| crystal | method | remark | n-type Schottky barrier height [eV] |
|---|---|---|---|
| MgLa/Ge (110) interface | ML-r²SCAN with HSE06 band edges | this method failed a lab check | 0.64 |
| Nb3Pb/InAs (100) interface | ML-r²SCAN with HSE06 band edges | this method failed a lab check | -0.38 |
| Ti2Pd3/Si (111) interface | ML-r²SCAN with HSE06 band edges | this method failed a lab check | 0.50 |
| ScGa2/β-Ga2O3 (001) interface | ML-r²SCAN with HSE06 band edges | this method failed a lab check | -0.07 |
| LuSi/CdTe (110) interface | ML-r²SCAN with HSE06 band edges | this method failed a lab check | 0.00 |
| PdGe/4H-SiC (0001) interface | ML-r²SCAN with HSE06 band edges | this method failed a lab check | 1.60 |
| TaPd2/CdSe (10-10) interface | ML-r²SCAN with HSE06 band edges | this method failed a lab check | -0.07 |
| SrVO3 on 4H-SiC(000-1) | ML-r²SCAN with HSE06 band edges | this method failed a lab check | 2.53 |
| HfMo2 on InAlAs2(001) | ML-r²SCAN with HSE06 band edges | this method failed a lab check | 0.51 |
| Ag on 6H-SiC(000-1) | ML-r²SCAN with HSE06 band edges | this method failed a lab check | 1.27 |
| Ni2In/SiGe (110) interface | ML-r²SCAN with HSE06 band edges | this method failed a lab check | 0.70 |
| NiZn on InAlAs2(001) | ML-r²SCAN with HSE06 band edges | this method failed a lab check | 0.54 |
| CaGe/α-Ga2O3 (0001) interface | ML-r²SCAN with HSE06 band edges | this method failed a lab check | 0.05 |
| Pt2Sn3/Ge (100) interface | ML-r²SCAN with HSE06 band edges | this method failed a lab check | 0.69 |
| ScSb/GaN (0001) interface | ML-r²SCAN with HSE06 band edges | this method failed a lab check | 0.80 |
| ScRu/ZnO (10-10) interface | ML-r²SCAN with HSE06 band edges | this method failed a lab check | -0.30 |
| HfGe/InAs (110) interface | ML-r²SCAN with HSE06 band edges | this method failed a lab check | -0.50 |
| WGe2/ZnO (0001) interface | ML-r²SCAN with HSE06 band edges | this method failed a lab check | 0.01 |
| Nb3Ga2/CdTe (001) interface | ML-r²SCAN with HSE06 band edges | this method failed a lab check | 0.50 |
| NbS/Ge (110) interface | ML-r²SCAN with HSE06 band edges | this method failed a lab check | 0.49 |
| Zr3Au/InAlAs2 (001) interface | ML-r²SCAN with HSE06 band edges | this method failed a lab check | 0.39 |
| PdCu/diamond (100) interface | ML-r²SCAN with HSE06 band edges | this method failed a lab check | 4.31 |
| ScRu/diamond (110) interface | ML-r²SCAN with HSE06 band edges | this method failed a lab check | 4.34 |
| WNi4/CdZnTe2 (110) interface | ML-r²SCAN with HSE06 band edges | this method failed a lab check | 0.49 |